Estimates, from a fitted model

// TlAl3N4: ML-estimated ionization potential is 5.8 eV